Machine-learning estimates, not calculations

Within estimated r2SCAN+rVV10, TiSi2(001) (Cmcm) on top of CoGa(110) is found to have a work per unit area to separate the interface into two free surfaces of 2.94 J m-2.
Within estimated r2SCAN+rVV10, ThNi2(0001) on top of Ag3AsS3(11-20) (remark: this method failed a lab check: work of separation) is found to have a work per unit area to separate the interface into two free surfaces of 2.39 J m-2.
Within estimated r2SCAN+rVV10, I4/mcm Ta5Si3(211) on R-3m Ge4As2Te7(0001) (remark: this method failed a lab check: work of separation) is found to have a work per unit area to separate the interface into two free surfaces of 2.25 J m-2.
PdGa(110) on top of Ni3Sn4(20-1) was studied in estimated r2SCAN+rVV10, where its work per unit area to separate the interface into two free surfaces equals 2.51 J m-2.
Within estimated r2SCAN+rVV10, Pca21 CoAsS(010) on Cmc21 Ca3Ti2O7(100) is found to have a work per unit area to separate the interface into two free surfaces of 0.74 J m-2.
Pm-3m CsAu(110) on Pnnm RuSb2(010) was studied in estimated r2SCAN+rVV10, where its work per unit area to separate the interface into two free surfaces equals 0.83 J m-2.
MgB9N(0001) on top of Te2O5(10-1) was studied in estimated r2SCAN+rVV10, where its work per unit area to separate the interface into two free surfaces equals 4.43 J m-2.
P63/mmc Ti3AlC2(0001) on Fd-3m LuIr2(100) was studied in estimated r2SCAN+rVV10, where its work per unit area to separate the interface into two free surfaces equals 4.69 J m-2.
Gd2BiO2(103) on top of MnPt(101) was studied in estimated r2SCAN+rVV10, where its work per unit area to separate the interface into two free surfaces equals 1.89 J m-2.
Within estimated r2SCAN+rVV10, Pt(001) deposited on Mo2N(101) (remark: this method has passed no lab check, and failed one on pairs that react) is found to have a reversible work per unit area to separate the interface into two free surfaces of 4.01 J m-2.
MoN(10-10) on top of AgLaOS(001) was studied in estimated r2SCAN+rVV10 (remark: this method failed a lab check: work of separation), where its work per unit area to separate the interface into two free surfaces equals 1.42 J m-2.
Within estimated r2SCAN+rVV10, Ti2C(100) on top of Zn2SnO4(001) [spinel (100)] (remark: this method failed a lab check: work of separation) is found to have a work per unit area to separate the interface into two free surfaces of 3.43 J m-2.
Fddd TiGe2(111) on F-43m CdTe(110) was studied in estimated r2SCAN+rVV10 (remark: this method failed a lab check: work of separation), where its work per unit area to separate the interface into two free surfaces equals 0.46 J m-2.
Ti3AlN(100) on top of CaF2(110) was studied in estimated r2SCAN+rVV10 (remark: this method failed a lab check: work of separation), where its work per unit area to separate the interface into two free surfaces equals 0.81 J m-2.
Within estimated r2SCAN+rVV10, Ni(111) deposited on Zr-terminated SrZrO3(010) (remark: this method failed a lab check: a work of adhesion's change between two substrates) is found to have a reversible work per unit area to separate the interface into two free surfaces of 1.56 J m-2.
Within estimated r2SCAN+rVV10, P-6m2 LiPd(10-10) on Pm-3m FeNi3(111) is found to have a work per unit area to separate the interface into two free surfaces of 3.43 J m-2.
Al(100) on top of NaBr(100) was studied in estimated r2SCAN+rVV10 (remark: this method failed a lab check: work of separation), where its work per unit area to separate the interface into two free surfaces equals 0.27 J m-2.
ZnSe2(110) on top of B6As(10-11) was studied in estimated r2SCAN+rVV10, where its work per unit area to separate the interface into two free surfaces equals 2.17 J m-2.
KLaO2(10-14) on top of Bi2TeO6(010) was studied in estimated r2SCAN+rVV10, where its work per unit area to separate the interface into two free surfaces equals 1.32 J m-2.
Fe(110) on top of CuAl2(101) was studied in estimated r2SCAN+rVV10, where its work per unit area to separate the interface into two free surfaces equals 3.81 J m-2.
CuAl2(110) on top of InSe(0001) (P-6m2) was studied in estimated r2SCAN+rVV10 (remark: this method failed a lab check: work of separation), where its work per unit area to separate the interface into two free surfaces equals 0.47 J m-2.
IrGe4(0001) on top of NdZn(111) was studied in estimated r2SCAN+rVV10, where its work per unit area to separate the interface into two free surfaces equals 2.8 J m-2.
PdHg(101) on top of hexagonal Si3N4(11-20) was studied in estimated r2SCAN+rVV10 (remark: this method failed a lab check: work of separation), where its work per unit area to separate the interface into two free surfaces equals 1.41 J m-2.
Pt(111) deposited on CdF2(110) was studied in estimated r2SCAN+rVV10 (remark: this method failed a lab check: a work of adhesion's change between two substrates), where its reversible work per unit area to separate the interface into two free surfaces equals 0.99 J m-2.
Within estimated r2SCAN+rVV10, Pt(100) on top of NiSb(0001) is found to have a work per unit area to separate the interface into two free surfaces of 4.07 J m-2.
Within estimated r2SCAN+rVV10, ScTe(10-10) on top of YCuS2(001) (remark: this method failed a lab check: work of separation) is found to have a work per unit area to separate the interface into two free surfaces of 0.77 J m-2.
Within estimated r2SCAN+rVV10, ZrTe3(10-1) on top of LaCuO3(11-20) is found to have a work per unit area to separate the interface into two free surfaces of 1.47 J m-2.
YB4(001) on top of SmRh(100) was studied in estimated r2SCAN+rVV10, where its work per unit area to separate the interface into two free surfaces equals 4.56 J m-2.
LaZn5(11-21) on top of TeO2(101) was studied in estimated r2SCAN+rVV10 (remark: this method failed a lab check: work of separation), where its work per unit area to separate the interface into two free surfaces equals 2.2 J m-2.
Within estimated r2SCAN+rVV10, HgIn(01-12) on top of Hf2Te(001) is found to have a work per unit area to separate the interface into two free surfaces of 1.13 J m-2.
Ti6Ge5(110) on top of VNi3(101) was studied in estimated r2SCAN+rVV10, where its work per unit area to separate the interface into two free surfaces equals 4.42 J m-2.
Within estimated r2SCAN+rVV10, I4/mcm Hf2Ge(211) on Fd-3m PrMg2(111) is found to have a work per unit area to separate the interface into two free surfaces of 2.28 J m-2.